Learned estimates of DFT results for real and hypothetical materials

ML-r2SCAN run on tetragonal AlVPd6 (P4/mmm, No. 123) finished: elastic constant (C13) = 153 GPa
ML-r2SCAN run on orthorhombic ZnBeAlPN4 (Fmmm, No. 69) finished: highest polar longitudinal frequency = 1101 cm-1